Calculated results with some random noise added

[approximate HSE06] 2H-WSe2, 1NN complex of Re on the W sublattice with a vacancy left by a missing W atom (remark: the donor level of Re_W is probably too deep): fixed-charge binding energy for Re_W(+1) + v_W(-2) → Re_W–v_W(-1) = 0.68 eV